Estimates for ideal, clean interfaces

R-3m SmSI(0001) on Pnma SnSe(100) by ML-predicted r²SCAN+rVV10 → ideal work of separation (W_sep) 0.2 J/m2
tetragonal Fe2B(001) with an orthorhombic NiGe(001) overlayer by ML-predicted r²SCAN+rVV10 → ideal work of separation (W_sep) 3.6 J/m2
tetragonal Ca4As2O(001) with a rhombohedral MgPSe3(0001) overlayer by ML-predicted r²SCAN+rVV10 → ideal work of separation (W_sep) 0.4 J/m2
P21/m MoTe2(001) on Pnnm RuSb2(110) by ML-predicted r²SCAN+rVV10 (remark: this method failed a lab check: work of separation) → ideal work of separation (W_sep) 0.4 J/m2
I41/amd WB(112) on Pbcn FeAl3Si2(001) by ML-predicted r²SCAN+rVV10 → ideal work of separation (W_sep) 3.4 J/m2
rhombohedral RbLaO2(10-14) with a tetragonal Gd2BiO2(103) overlayer by ML-predicted r²SCAN+rVV10 (remark: this method failed a lab check: work of separation) → ideal work of separation (W_sep) 0.9 J/m2
orthorhombic FeB(110) with a hexagonal NbN(10-10) overlayer by ML-predicted r²SCAN+rVV10 → ideal work of separation (W_sep) 2.6 J/m2
monoclinic Y2SiO5(10-1) with a tetragonal BaTe2(101) overlayer by ML-predicted r²SCAN+rVV10 → ideal work of separation (W_sep) 0.9 J/m2
P6/mmm LaZn5(10-10) on R-3m Ba2NF(10-14) by ML-predicted r²SCAN+rVV10 (remark: this method failed a lab check: work of separation) → ideal work of separation (W_sep) 1.5 J/m2
hexagonal ScTe(10-11) with an orthorhombic NiB(010) overlayer by ML-predicted r²SCAN+rVV10 → ideal work of separation (W_sep) 2.3 J/m2
P4/nmm ZrSiS(001) on Pm-3m YAg(111) by ML-predicted r²SCAN+rVV10 → ideal work of separation (W_sep) 1.5 J/m2
cubic MgIn2S4(100) with a cubic MnS(100) overlayer by ML-predicted r²SCAN+rVV10 → ideal work of separation (W_sep) 0.6 J/m2
P-3m1 ZrTe2(0001) on Fm-3m Na2Se(111) by ML-predicted r²SCAN+rVV10 (remark: this method failed a lab check: work of separation) → ideal work of separation (W_sep) 0.3 J/m2
trigonal Ag2BaS2(10-11) with a tetragonal TlInTe2(110) overlayer by ML-predicted r²SCAN+rVV10 → ideal work of separation (W_sep) 0.5 J/m2
Fm-3m Xe(100) on I4/mmm KrF2(101) by ML-predicted r²SCAN+rVV10 → ideal work of separation (W_sep) 0.1 J/m2
P63/mmc PtSb(10-11) on C2/m TiO(20-1) by ML-predicted r²SCAN+rVV10 → ideal work of separation (W_sep) 3.6 J/m2
orthorhombic Nb3B4(001) with a tetragonal MoO2(100) overlayer by ML-predicted r²SCAN+rVV10 → ideal work of separation (W_sep) 3 J/m2
trigonal Ag2F(10-10) with a monoclinic Ni3Sn4(001) overlayer by ML-predicted r²SCAN+rVV10 → ideal work of separation (W_sep) 1.7 J/m2
cubic TiC(100) with a rhombohedral Sb(0001) overlayer by ML-predicted r²SCAN+rVV10 → ideal work of separation (W_sep) 0.7 J/m2
trigonal CaMg2Bi2(10-11) with an orthorhombic MgTe2O5(010) overlayer by ML-predicted r²SCAN+rVV10 → ideal work of separation (W_sep) 0.8 J/m2
Ca(001) on PdCoO2(01−11) (delafossite structure) by ML-predicted r²SCAN+rVV10 (remark: this method has passed no lab check, and failed one on pairs that react) → separation work 3.3 J/m2
R-3m PtTe(0001) on Fm-3m Co(100) by ML-predicted r²SCAN+rVV10 → ideal work of separation (W_sep) 1.9 J/m2
orthorhombic NiB(110) with a tetragonal W2B(211) overlayer by ML-predicted r²SCAN+rVV10 → ideal work of separation (W_sep) 4.9 J/m2
Pnma SrCO3(100) on Fddd InOF(100) by ML-predicted r²SCAN+rVV10 → ideal work of separation (W_sep) 1.1 J/m2
tetragonal BiOI(001) with a cubic Co2MnSi(110) overlayer by ML-predicted r²SCAN+rVV10 (remark: this method failed a lab check: work of separation) → ideal work of separation (W_sep) 0.4 J/m2
rhombohedral BaSnF6(10-10) with an orthorhombic TaB(111) overlayer by ML-predicted r²SCAN+rVV10 (remark: this method failed a lab check: work of separation) → ideal work of separation (W_sep) 1.5 J/m2
orthorhombic ThS2(011) with a monoclinic LiTa3O8(110) overlayer by ML-predicted r²SCAN+rVV10 → ideal work of separation (W_sep) 0.9 J/m2
tetragonal MoO2(101) with an orthorhombic V6Si5(010) overlayer by ML-predicted r²SCAN+rVV10 → ideal work of separation (W_sep) 2.7 J/m2
Fddd TiSi2(111) on P-6m2 WC(10-10) by ML-predicted r²SCAN+rVV10 → ideal work of separation (W_sep) 2.9 J/m2
orthorhombic CaZrO3(001) with a rhombohedral MoB2(10-14) overlayer by ML-predicted r²SCAN+rVV10 (remark: this method failed a lab check: work of separation) → ideal work of separation (W_sep) 1.7 J/m2
cubic PbF2(111) with a tetragonal PdHg(110) overlayer by ML-predicted r²SCAN+rVV10 (remark: this method failed a lab check: work of separation) → ideal work of separation (W_sep) 0.4 J/m2
tetragonal ZrH2(101) with a monoclinic Cu6Sn5(001) overlayer by ML-predicted r²SCAN+rVV10 → ideal work of separation (W_sep) 1.8 J/m2